Estimates for ideal, clean interfaces

When C2/m NbSb2(10-1) on P2/c MgWO4(110) is calculated with ML-r2SCAN+rVV10 (remark: this method failed a lab check: work of separation), the work of separation is 0.55 J/m².
We ran ML-r2SCAN+rVV10 on hexagonal ScTe (10-10) on top of rhombohedral Ba2NF (01-12) (remark: this method failed a lab check: work of separation) and found that its work of separation is 0.41 J/m².
We ran ML-r2SCAN+rVV10 on orthorhombic AgCu2PS4 (010) on top of rhombohedral CsICl2 (01-12) and found that its work of separation is 0.29 J/m².
When TaN (10-11) (P-6m2) on top of rhombohedral B6As (01-12) is calculated with ML-r2SCAN+rVV10 (remark: this method failed a lab check: work of separation), the work of separation is 3.42 J/m².
When Fm-3m Pd(100) on Pna21 BiInO3(110) is calculated with ML-r2SCAN+rVV10 (remark: this method failed a lab check: work of separation), the work of separation is 1.11 J/m².
When tetragonal MoO2 (001) on top of tetragonal KAlF4 (001) is calculated with ML-r2SCAN+rVV10 (remark: this method failed a lab check: work of separation), the work of separation is 0.33 J/m².
When tetragonal Ti5Si4 (101) on top of trigonal CaIr2P2 (10-10) is calculated with ML-r2SCAN+rVV10 (remark: this method failed a lab check: work of separation), the work of separation is 2.62 J/m².
We ran ML-r2SCAN+rVV10 on cubic PtSn2 (110) on top of cubic ZrRu (100) and found that its work of separation is 3 J/m².
We ran ML-r2SCAN+rVV10 on Pm-3m PrMg(110) on Fm-3m VN(100) and found that its work of separation is 2.1 J/m².
When P4/nmm HfSiS(001) on P4132 Ta3Al2C(100) is calculated with ML-r2SCAN+rVV10, the work of separation is 1.69 J/m².
When orthorhombic ZrGe (001) on top of trigonal Co2AlSi2 (0001) is calculated with ML-r2SCAN+rVV10, the work of separation is 3.08 J/m².
When orthorhombic CaSnO3 (001) on top of rhombohedral NaYS2 (10-14) is calculated with ML-r2SCAN+rVV10, the work of separation is 0.95 J/m².
We ran ML-r2SCAN+rVV10 on Fm-3m ZrB12(110) on P63/mmc V2AlC(0001) and found that its work of separation is 5.16 J/m².
We ran ML-r2SCAN+rVV10 on hexagonal Ti2GaN (0001) on top of cubic PrCd (111) and found that its work of separation is 2.66 J/m².
We ran ML-r2SCAN+rVV10 on cubic VN (100) on top of hexagonal YCu5 (10-10) and found that its work of separation is 2.03 J/m².
When the Tl (0001)/BeAl2O4 (101) interface is calculated with ML-r2SCAN+rVV10 (remark: this method failed a lab check: a work of adhesion's change between two substrates), the work of separation is 0.64 J/m².
We ran ML-r2SCAN+rVV10 on cubic LaBi (100) on top of hexagonal Co (10-11) and found that its work of separation is 2.12 J/m².
We ran ML-r2SCAN+rVV10 on Cmcm YSi(001) on I41md NbAs(101) and found that its work of separation is 2.06 J/m².
We ran ML-r2SCAN+rVV10 on cubic GaAs (110) on top of tetragonal BaTe2 (112) and found that its work of separation is 0.62 J/m².
When R-3c Ni3C(01-12) on Fm-3m PtSn2(110) is calculated with ML-r2SCAN+rVV10, the work of separation is 2.89 J/m².
When I-42d AgGaS2(101) on P42/ncm AuBr(001) is calculated with ML-r2SCAN+rVV10, the work of separation is 0.22 J/m².
When the Mo (110)/Mo-terminated MoB2 (0001) interface is calculated with ML-r2SCAN+rVV10 (remark: this method has passed no lab check, and failed one on pairs that react), the work of separation is 5.29 J/m².
When tetragonal ZnIn2Te4 (100) on top of tetragonal Ba2PbO4 (001) is calculated with ML-r2SCAN+rVV10, the work of separation is 0.37 J/m².
When the Au (001)/TiAl-terminated Ti3AlC (001) interface is calculated with ML-r2SCAN+rVV10 (remark: this method has passed no lab check, and failed one on pairs that react), the work of separation is 3.18 J/m².
When hexagonal Ti5Si3 (10-10) on top of monoclinic ScNbO4 (110) is calculated with ML-r2SCAN+rVV10 (remark: this method failed a lab check: work of separation), the work of separation is 2.99 J/m².
We ran ML-r2SCAN+rVV10 on cubic TbNiSb (110) on top of cubic BaF2 (110) and found that its work of separation is 0.97 J/m².
We ran ML-r2SCAN+rVV10 on monoclinic Cu6Sn5 (001) on top of tetragonal Ti5Se4 (110) and found that its work of separation is 1.11 J/m².
When cubic TbHg (100) on top of cubic SrZrO3 (100) is calculated with ML-r2SCAN+rVV10 (remark: this method failed a lab check: work of separation), the work of separation is 1.68 J/m².
When AgMg(110) on La2SiO5(−101) (X1 oxyorthosilicate structure) is calculated with ML-r2SCAN+rVV10 (remark: this method failed a lab check: a work of adhesion's change between two substrates), the work of separation is 0.91 J/m².
We ran ML-r2SCAN+rVV10 on P6/mmm YSi2(11-20) on R-3c Ni3C(11-23) and found that its work of separation is 3.26 J/m².
When orthorhombic Co2Si (101) on top of tetragonal MoO2 (100) is calculated with ML-r2SCAN+rVV10, the work of separation is 1.94 J/m².
We ran ML-r2SCAN+rVV10 on the Tl (0001)/ZnF2 (110) interface (remark: this method failed a lab check: a work of adhesion's change between two substrates) and found that its work of separation is 0.52 J/m².